CaAg2S2 (I41/amd, #141), at 300 K by ML-r2SCAN+rVV10 -> isotopically pure lattice thermal conductivity 1.43 W/m-K
Tl2AuPO4 (P21/m, #11), at 300 K by ML-r²SCAN -> isotopically pure lattice thermal conductivity 0.61 W/m-K
RhGeTe (Pbca, #61), temperature: 300 by ML-r2SCAN+rVV10 -> isotope-pure κph at T = 300 K, averaged over directions (BTE, r2SCAN) 15.0 W/m-K
KGe3P3 (Pmc21, #26) by ML-r2SCAN+rVV10 -> isotope-pure κph at T = 300 K, averaged over directions (BTE, r2SCAN) 3.8 W/m-K
NaSr7Li7Zn4P10 (Pnma, #62) by ML-r2SCAN+D4 -> isotope-pure κph at T = 300 K, averaged over directions (BTE, r2SCAN) 2.15 W/m-K
YHfSbO6 (P-31c, #163), at 300 K by ML-r2SCAN+U -> isotopically pure lattice thermal conductivity 9.0 W/m-K
ZnSc2Te4 (Fd-3m), at 300 K by ML-r²SCAN -> isotopically pure lattice thermal conductivity 4.5 W/m-K
Na3FeS3 (P21/c, #14), at 300 K by ML-r2SCAN+rVV10 -> isotopically pure lattice thermal conductivity 0.89 W/m-K
BaMnGe2O6 (C2/c, #15), at 300 K by ML-r2SCAN+U -> isotopically pure lattice thermal conductivity 3.8 W/m-K
CSe (Cmc21, #36) by ML-r2SCAN+D4 -> isotope-pure κph at T = 300 K, averaged over directions (BTE, r2SCAN) 30.6 W/m-K
Zn2SnO4 (Pbam, #55), at 300 K by ML-r²SCAN -> isotopically pure lattice thermal conductivity 6.1 W/m-K
Cu3Al4PS6 (R3, #146) by ML-r2SCAN+rVV10 -> isotope-pure κph at T = 300 K, averaged over directions (BTE, r2SCAN) 6.7 W/m-K
Cs16CdZn4Si8 (R-3m, #166), temperature: 300 by ML-r²SCAN -> isotope-pure κph at T = 300 K, averaged over directions (BTE, r2SCAN) 0.303 W/m-K
AgBe2GaTe4 (I-42m, #121) by ML-r²SCAN -> isotope-pure κph at T = 300 K, averaged over directions (BTE, r2SCAN) 7.0 W/m-K
GdLaS3 (Pnma, #62), at 300 K by ML-r²SCAN -> isotopically pure lattice thermal conductivity 1.87 W/m-K
KCdBSe3 (R3m, #160), at 300 K by ML-r2SCAN+rVV10 -> isotopically pure lattice thermal conductivity 0.57 W/m-K
BeAs2 (P21/c) by ML-r²SCAN -> isotope-pure κph at T = 300 K, averaged over directions (BTE, r2SCAN) 43 W/m-K
CoVO4 (I41md), at 300 K by ML-r2SCAN+U -> isotopically pure lattice thermal conductivity 11.6 W/m-K
MnRe2O8 (C2/m, #12), at 300 K by ML-r2SCAN+U -> isotopically pure lattice thermal conductivity 1.72 W/m-K
InSbS (Pnma, #62) by ML-r²SCAN -> isotope-pure κph at T = 300 K, averaged over directions (BTE, r2SCAN) 4.4 W/m-K
Mg8In2Hg7Se17 (P1, #1), temperature: 300 by ML-r2SCAN+rVV10 -> isotope-pure κph at T = 300 K, averaged over directions (BTE, r2SCAN) 0.49 W/m-K
AgPSnSe3 (Cc, #9) by ML-r2SCAN+rVV10 -> isotope-pure κph at T = 300 K, averaged over directions (BTE, r2SCAN) 0.48 W/m-K
AlTl2Zn3Cu3Te9 (Cm, #8) by ML-r2SCAN+rVV10 -> isotope-pure κph at T = 300 K, averaged over directions (BTE, r2SCAN) 2.56 W/m-K
Ca6Cd6Si5Sn3As20 (Pna21, #33), temperature: 300 by ML-r²SCAN -> isotope-pure κph at T = 300 K, averaged over directions (BTE, r2SCAN) 0.98 W/m-K